Machine-learning estimates, not calculations

crystal & space group & system & theory & result \\
\hline
monoclinic HfO2 & P21/c & cobalt interstitial next to a Mn_i interstitial & surrogate HSE06 & pair binding energy for a Fermi level at the conduction band's bottom 0.38 eV \\
3C-SiC & - & Lu on C's site next to Sr on Si's site & surrogate HSE06 & fixed-charge binding energy for Lu_C(+2) + Sr_Si(+1) → Lu_C–Sr_Si(+3) 3.06 eV \\